AlAs/SiGe (Ge content 96.875%) interface, coherently strained to (001)-oriented ZnSe by ML-HSE06+SOC (remark: this method failed a lab check) → conduction-band offset (Si0.03125Ge0.96875 minus AlAs) 0.04 eV
cubic BaSe(100) deposited on rhombohedral LaCuO2(01-12) by ML-r²SCAN+rVV10 (remark: this method failed a lab check) → separation work 0.62 J/m^2
WCu2Te4 homobilayer by ML-r²SCAN+rVV10 (remark: this method failed a lab check) → interfacial work of separation 0.338 J/m^2
MgCO3 (R-3c), magnesium-site thulium by ML-HSE (remark: further charges may be stable; 4f levels left out) → (-/0) charge transition level above the VBM 6.12 eV
51.2TiO2·16.3B2O3·32.6ZrO2 glass by ML-r²SCAN+rVV10 (remark: a learned potential made the glass) → mass density (ρ) 3.98 g/cc
MgSnTi3 (Pm-3m) by ML-r²SCAN+rVV10 → predicted VBM–CBM gap 0.00 eV
V3Hf8Te7S4(11-1) surface (C2/m) by ML-r²SCAN → E_ads(H) from r2SCAN -0.66 eV
Na2Fe2O7B2 (P321) by ML-r²SCAN+U, with HSE06's ε∞ → total (electronic + ionic) dielectric constant 7.3
Ag4ReO4 (P42/n) by ML-r²SCAN → total (electronic + ionic) dielectric constant 10.4
YAgGeBr6 (P312) by ML-r²SCAN+rVV10 → CBM effective mass 1.06 m0
β-(Al0.75In0.25)2O3/β-(In0.125Ga0.875)2O3 interface, coherently strained to (001)-oriented β-Ga2O3 by an ML model of a dielectric-dependent hybrid+SOC (remark: this method failed a lab check) → conduction-band offset (β-In0.25Ga1.75O3 minus β-Al1.5In0.5O3) -0.95 eV
48.2Y2O3·27.2Ta2O5·24.6TiO2 glass by ML-r²SCAN+rVV10 (remark: a learned potential made the glass) → elastic modulus 112 GPa